Machine-learning estimates, not calculations

At the ML-estimated r2SCAN+rVV10 level, Fm-3m ScB12(111) on P3121 IrGe4(0001) shows a work of separation per unit area of 3.04 J/m². According to ML-estimated r2SCAN+rVV10, hexagonal K$_3$Bi (0001) on an orthorhombic Al$_4$CO$_4$ (110) substrate has a work of separation per unit area of 0.73 J/m². According to ML-estimated r2SCAN+rVV10, L12 HfIr$_3$ (111) on a L10 MnPt (101) substrate has a work of separation per unit area of 4.84 J/m². According to ML-estimated r2SCAN+rVV10, monoclinic Ir$_4$Si$_5$ (10$\bar{1}$) on a β-MoTe$_2$ (001) substrate has a work of separation per unit area of 1.15 J/m².